Estimates, from a fitted model

# ML-estimated band gap [eV]; ML-estimated melting temperature [K]; ML-estimated bulk modulus [GPa]
KSnP is 1.1 950 33.2
ZnSbClO₂ is 3.6 940 38.9
Cmcm Sn2SbS1.87Se0.13I3 is 1.6 680 20.5
Sr₂SMoO₆ is 3.3 1400 61
C₈Rb₁₇BrV₂O₈Re₂ is 2.0 970 25.6
AuN₅Te₈ is 0.8 610 26.5
monoclinic SbTe₀.₉₅RuSe₀.₀₅ (P2₁/c, no. 14) is 0.45 1500 107
Cs₂CuBr₂F₂ is 2.2 740 19.0
Cu2ZnSn0.92Ge0.08S4 is 1.5 1300 72
Ca₃O₄V is 2.4 2500 127
Sr₂NaCu₃S₅ is 0.80 1200 54
KEuSnS₄ is 1.5 1100 27.1
GdLuMnNiO₆ is 1.6 1900 183
Cu₀.₉₂Te₂InAg₀.₀₈ is 1.0 1000 41.5
CsScI3 is 1.6 1000 13.6
CeAs₂H₂CO₆ is 3.4 920 45.4
Ta₂Tl₄Te₁₁ is 0.48 870 21.5
Cr₂SiSe₄ is 1.2 1300 41.8
Cs₂HfBr₆ (cesium hafnium bromide) is 4.2 1100 12.6
Ba₆Sr₃Ta₄Se₃O₂₈ is 4.0 1700 83
K₂O₆SSi is 7.0 1100 42.6
Ca₂CO₂Cl is 5.2 1500 60
Ba₂MnAg₁.₈₆Te₁.₆Se₀.₄O₂ is 1.1 1400 53
Sr₂.₉₇Ca₀.₀₃Ti₂O₅F₄ is 3.5 1500 103
Dy₂Pb₂O₇ is 2.8 1800 167
Nd3FeCo3ClO10 is 1.7 1600 139
Li16LaGa3C4O22 is 5.9 1300 65
Ca₉Mn₂Te₂P₆ is 1.5 1900 53
Bi0.8Fe1.2Ga4O9 is 2.5 1500 160
H₂MnGeO₄ is 3.9 1000 74
Ag₃NbS₃Se is 2.2 1100 26.5
K₂ZnSi₀.₃Sn₁.₇Se₆ is 2.0 930 19.1